| compound | symmetry | case | functional | remark | result |
|---|---|---|---|---|---|
| gallium iron oxide Ga3FeO6 | P-1, triclinic | at 300 kelvin | ML-r2SCAN | - | phonon thermal conductivity of the isotopically pure crystal 12.7 W/m-K |
| AgIn4 | P4/nbm | - | ML-r2SCAN | - | E_form 0.02 eV atom⁻¹ |
| MgI2(0001)/Ca4Sb2O(001) interface | - | - | ML-r²SCAN+rVV10 | this method failed a lab check | ideal work of separation (W_sep) 0.27 J/m2 |
| R-3m CdCl2(0001) on P42/mmc PtS(100), fit 2 | - | - | ML-r²SCAN+rVV10 | this method failed a lab check | ideal work of separation (W_sep) 0.36 J/m2 |
| zinc aluminum telluride | Pmn21, orthorhombic | aluminum vacancy (V(Al)) diffusion, ion charge: 2, path: the easiest | ML-HSE06 on a learned potential's paths | - | diffusion energy barrier 1.14 eV |
| Mg-W-Rh compound Mg5WRh6 | Immm, orthorhombic | magnesium vacancy (V(Mg)) diffusion, path: the easiest | ML-r²SCAN on a learned potential's paths | - | diffusion energy barrier 1.17 eV |
| Pb14Se86 glass | - | - | ML-r²SCAN+rVV10 | a learned potential made the glass | energy of formation ΔE_f -0.01 eV atom⁻¹ |
| interface between La(111) and Sr-terminated SrHfO3(010) | - | - | ML-r²SCAN+rVV10 | this method failed a lab check | separation work 1.25 J/m2 |
| amorphous Si57Al29Zr7B7 oxynitride with 37% N | - | - | ML-r²SCAN+rVV10 | a learned potential made the glass | energy of formation ΔE_f -2.27 eV atom⁻¹ |
| NiAs(10-11)/BaSrTi2O6(100) [perovskite (110)] interface | - | - | ML-r²SCAN+rVV10 | this method failed a lab check | ideal work of separation (W_sep) 1.14 J/m2 |
| amorphous C55Y45 oxide | - | - | ML-r²SCAN+rVV10 | a learned potential made the glass | energy of formation ΔE_f -3.02 eV atom⁻¹ |
| interface of Ga0.0625In0.9375As with In0.6875Al0.125Ga0.1875As grown on InP(001) | - | - | ML-HSE06 with spin–orbit coupling | this method failed a lab check | ΔE_c (In0.6875Al0.125Ga0.1875As relative to In0.9375Ga0.0625As) 0.22 eV |
| SnCdAg2SeS3 | Cm, monoclinic | substitutional yttrium on the cadmium site | ML-HSE06 | further charges may be stable | E(0/+1) - E_VBM 1.12 eV |
| magnesium zinc telluride MgZn2Te3 | Cc, monoclinic | - | ML-r²SCAN and r²SCAN+rVV10 | - | static dielectric constant 9.2 |
| CsRb3Cd4Br12 | Im-3 | - | ML-r²SCAN+rVV10 | - | predicted VBM–CBM gap 2.00 eV |
| C14H14ClNO6 | P-1, triclinic | - | ML-HSE06 | - | predicted VBM–CBM gap 3.33 eV |